Estimates, from a fitted model

compound | ML-estimated elastic constant c33 [gigapascals]
BrN: 26.7
Co2V: 325
Ba2EuH6: 58
AsZr3: 195
IC2: 46.4
Cs6Ni3BiCl15: 37.6
Be0.6Ni0.4: 337
beryllium diphosphide: 166
Ti0.9Al0.1: 170
Mg0.056Hf0.056Al0.7104Ge0.1776N: 325
scandium arsenate: 376
Sr(LiO)2: 157
Rb3MnCl5: 36.8
InAsS4: 38.6
NiZn2: 211
Cu1.07Mn0.001S0.929: 110
Ni3BiPS7: 92
Sr(HO)2: 35.5
Mg0.98Cd0.02O2H2: 51
Ca2SnGeN4: 147
HoMn6Ge5Al: 274
Tb3Co29Ge4B10: 317
MgMoO2F4: 73
GdV2B2C: 339